Estimates, from a fitted model

# ML-estimated melting temperature [kelvins]; ML-estimated rigidity [GPa]
Ba3Ti4O11 | 1900, 66
YbSe2 | 1600, 26.7
RhBr5 | 420, 7.2
CoAu | 1400, 53
Cu3In | 1200, 38.0
EuNb6Ge6 | 2000, 92
BiAu3 | 910, 21.7
GaH9C3 [P42/n] | 300, 5.5
Mg2InPN4 | 1900, 80
Zr0.95Gd0.05 | 1800, 35.2
Nb3Mo13 | 2600, 112
Ca9Nb2Se4O10 | 1900, 42.1
GaScO3 | 2200, 88
Er26Ga9Ru8 | 1300, 35.8
HfPt2 | 2400, 72
ZrGe2Ni2 [I4/mmm] | 1700, 53
NiB6 | 1700, 133
Cs1.52Rb0.48 | 320, 0.82
Cs2NaSb | 800, 5.9
K2LaI5 [Pnma] | 820, 7.2
K2Ga2NiI10 | 610, 5.5
Tm26Rh8In9 | 1400, 33.3
NdFeCu6As4O19 | 1300, 41.2
Ho3Ni2Se4 [C2/m] | 1700, 36.5